Approximate values from a learned model for possibly hypothetical materials (not simulated directly).

| compound | space group | method | refractive index (RI) |
|---|---|---|---|
| Y₂BiNbO₇ | No. 74 | ML-HSE06 | 2.22 |
| MgSO₄ | No. 13 | ML-r2SCAN, of the electrons alone, at long wavelengths | 1.584 |
| Nd₂O₂Te | No. 164 | ML-r2SCAN, of the electrons alone, at long wavelengths | 2.45 |
| Ba₃ZnPb₂O₈ | No. 164 | ML-HSE06 | 2.02 |
| UO₂F | No. 63 | ML-r2SCAN+rVV10 and HSE06 | 1.96 |
| CuZn2VTe4 | I-42m | ML-r2SCAN and r2SCAN+rVV10 | 3.46 |
| BaBiTe2F | P4/nmm | ML-HSE06 | 4.03 |
| K2LiVO4 | C2/m | ML-r2SCAN, of the electrons alone, at long wavelengths | 1.653 |
| LiScTi2O6 | P21/m | ML-PBE0, of the electrons alone, at long wavelengths | 2.07 |
| YBO2Te | I4mm | ML-r2SCAN | 2.28 |
| BaMgB2O5 | P21/c | ML-r2SCAN | 1.68 |
| Y₂Mg₁₂ZnGeP₆N₆ | No. 121 | ML-r2SCANh, of the electrons alone, at long wavelengths | 2.72 |
| ZnGa₂Se₄ | No. 82 | ML-HSE06 | 2.55 |
| BeMoO₄ | No. 88 | ML-HSE06 | 1.93 |
| CaBr₂ | No. 116 | ML-HSE06 | 1.72 |
| GaOF | No. 92 | ML-r2SCAN | 1.69 |